Estimated by a model fitted to DFT

{"formula": "cubic Fe (111) with a cubic YP (100) overlayer", "xc": "surrogate r2SCAN+rVV10", "separation work [J/m^2]": 2.18}
{"formula": "monoclinic BiVO₄ (010) with a W (100) [Pm3̄n] overlayer", "xc": "surrogate r2SCAN+rVV10", "remark": "this method failed a lab check: work of separation", "separation work [J/m^2]": 2.47}
{"formula": "tetragonal MnAl (001) with a cubic Co₂MnSi (110) overlayer", "xc": "surrogate r2SCAN+rVV10", "separation work [J/m^2]": 3.96}
{"formula": "C2/m Pt3Si(110) on P63/mmc Ti3AlC2(0001)", "xc": "surrogate r2SCAN+rVV10", "separation work [J/m^2]": 5.57}
{"formula": "rhombohedral Tl₂O (0001) with an orthorhombic FeAl₃Si₂ (110) overlayer", "xc": "surrogate r2SCAN+rVV10", "remark": "this method failed a lab check: work of separation", "separation work [J/m^2]": 0.52}
{"formula": "trigonal PdTe₂ (0001) with a cubic CoGa (111) overlayer", "xc": "surrogate r2SCAN+rVV10", "separation work [J/m^2]": 2.68}
{"formula": "orthorhombic PdSe₂ (001) with a cubic Pb (111) overlayer", "xc": "surrogate r2SCAN+rVV10", "remark": "this method failed a lab check: work of separation", "separation work [J/m^2]": 0.7}
{"formula": "cubic Na₂Te (110) with an orthorhombic Pd₇Se₄ (010) overlayer", "xc": "surrogate r2SCAN+rVV10", "remark": "this method failed a lab check: work of separation", "separation work [J/m^2]": 1.09}
{"formula": "orthorhombic CaSnO₃ (100) with a cubic ZrC (100) overlayer", "xc": "surrogate r2SCAN+rVV10", "remark": "this method failed a lab check: work of separation", "separation work [J/m^2]": 1.75}
{"formula": "trigonal La₂O₃ (011̄1) with a tetragonal Ti₅Te₄ (110) overlayer", "xc": "surrogate r2SCAN+rVV10", "remark": "this method failed a lab check: work of separation", "separation work [J/m^2]": 1.41}
{"formula": "monoclinic HfZrO₄ (001) [ferroelectric hafnia (100)] with a tetragonal TaNi₂ (001) overlayer", "xc": "surrogate r2SCAN+rVV10", "remark": "this method failed a lab check: work of separation", "separation work [J/m^2]": 1.77}
{"formula": "tetragonal Ba₂ZnN₂ (110) with a monoclinic In₂Si₂O₇ (010) overlayer", "xc": "surrogate r2SCAN+rVV10", "separation work [J/m^2]": 1.98}
{"formula": "tetragonal RuIn₃ (001) with a rhombohedral GaF₃ (011̄2) overlayer", "xc": "surrogate r2SCAN+rVV10", "separation work [J/m^2]": 0.93}
{"formula": "Fd-3m LaPt2(110) on P63/mmc MoS2(0001)", "xc": "surrogate r2SCAN+rVV10", "remark": "this method failed a lab check: work of separation", "separation work [J/m^2]": 1.11}
{"formula": "cubic SiC₂N₄ (110) with a cubic Pt (111) overlayer", "xc": "surrogate r2SCAN+rVV10", "remark": "this method failed a lab check: work of separation", "separation work [J/m^2]": 0.4}
{"formula": "cubic LaBi (100) with a hexagonal Zn (0001) overlayer", "xc": "surrogate r2SCAN+rVV10", "separation work [J/m^2]": 1.09}
{"formula": "cubic Cu (110) with a cubic ZrW₂ (110) overlayer", "xc": "surrogate r2SCAN+rVV10", "separation work [J/m^2]": 4.3}
{"formula": "cubic RuAl (100) with a cubic BaNbO₃ (111) overlayer", "xc": "surrogate r2SCAN+rVV10", "separation work [J/m^2]": 3.94}
{"formula": "TiSi₂ (010) [Cmcm] with a tetragonal In (001) overlayer", "xc": "surrogate r2SCAN+rVV10", "separation work [J/m^2]": 1.9}
{"formula": "cubic LiZn (111) with a W (110) [Im3̄m] overlayer", "xc": "surrogate r2SCAN+rVV10", "separation work [J/m^2]": 2.95}
{"formula": "P63/mcm Nb5N6(10-10) on 4H SiC(11-20)", "xc": "surrogate r2SCAN+rVV10", "remark": "this method failed a lab check: work of separation", "separation work [J/m^2]": 3.39}
{"formula": "cubic TiRe (110) with a cubic Pd₁₃Te₃ (100) overlayer", "xc": "surrogate r2SCAN+rVV10", "separation work [J/m^2]": 4.29}
{"formula": "Pnma Nb2C(011) on Pnnm CrB4(100)", "xc": "surrogate r2SCAN+rVV10", "separation work [J/m^2]": 4.51}
{"formula": "monoclinic Bi₂O₃ (010) with an orthorhombic ZnGeN₂ (010) overlayer", "xc": "surrogate r2SCAN+rVV10", "separation work [J/m^2]": 1.06}
{"formula": "tetragonal ZnSnP₂ (101) with a hexagonal Zr (0001) overlayer", "xc": "surrogate r2SCAN+rVV10", "remark": "this method failed a lab check: work of separation", "separation work [J/m^2]": 2.99}
{"formula": "cubic KMgH₃ (110) with a hexagonal MoC (112̄0) overlayer", "xc": "surrogate r2SCAN+rVV10", "remark": "this method failed a lab check: work of separation", "separation work [J/m^2]": 1.56}
{"formula": "tetragonal NbAs (101) with a cubic Na (100) overlayer", "xc": "surrogate r2SCAN+rVV10", "separation work [J/m^2]": 1.45}
{"formula": "orthorhombic InS (101) with an orthorhombic IrSi (010) overlayer", "xc": "surrogate r2SCAN+rVV10", "remark": "this method failed a lab check: work of separation", "separation work [J/m^2]": 1.48}
{"formula": "Immm Nb3B4(001) on R-3m MgAl2Se4(0001)", "xc": "surrogate r2SCAN+rVV10", "remark": "this method failed a lab check: work of separation", "separation work [J/m^2]": 1.13}
{"formula": "Im-3m W(110) on Fm-3m K2O(111)", "xc": "surrogate r2SCAN+rVV10", "remark": "this method failed a lab check: work of separation", "separation work [J/m^2]": 0.5}
{"formula": "TiSi₂ (001) [Cmcm] with an orthorhombic V₂C (010) overlayer", "xc": "surrogate r2SCAN+rVV10", "separation work [J/m^2]": 3.69}
{"formula": "monoclinic CuNbO₃ (110) with an orthorhombic W₂C (101) overlayer", "xc": "surrogate r2SCAN+rVV10", "remark": "this method failed a lab check: work of separation", "separation work [J/m^2]": 2.74}